# Predictions of a model fitted to DFT for possibly hypothetical materials (not first-principles results)

ML-DFT (r2SCAN) predicts that tetragonal ScZrRh2SbTe [P-4m2] has a static dielectric constant κ of 21.2. ML-DFT (r2SCAN) gives monoclinic Sc10TaV9O40 [C2] a static dielectric constant κ of 20.8. ML-r2SCAN and r2SCAN+rVV10 gives orthorhombic K6TaNbSe8 [Pnma] a static dielectric constant κ of 7.3. ML-r2SCAN and r2SCAN+rVV10 predicts that trigonal P2Ru3N4O21 [P-31m] has a static dielectric constant κ of 9.5. ML-DFT (r2SCAN) gives monoclinic Hf2OS3 [P21/m] a static dielectric constant κ of 15.9. ML-r2SCAN and r2SCAN+rVV10 gives monoclinic Cs3GeTe3 [C2/c] a static dielectric constant κ of 8.7. ML-DFT (r2SCAN) gives Ag2InGaSe4 [I-4] a static dielectric constant κ of 11.1. ML-DFT (r2SCAN) gives triclinic BiGaO3 [P1] a static dielectric constant κ of 29.0. ML-r2SCAN and HSE06 gives triclinic Li6FeB4O10 [P-1] a static dielectric constant κ of 6.8. ML-DFT (r2SCAN) gives orthorhombic Na2MgF4 [Pbam] a static dielectric constant κ of 5.86. ML-DFT (r2SCAN) predicts that BaHfUO6 [P-1] has a static dielectric constant κ of 14.7. ML-r2SCAN+U and HSE06 gives trigonal MgNiMnF6 [P-31c] a static dielectric constant κ of 6.11.